# Properties predicted by machine learning for materials that may not exist (not simulated directly)

Ti4CaO8 (space group P-1) by ML-r2SCAN+U -> frequency of the highest longitudinal optical (LO) mode at the Γ point 744 cm^-1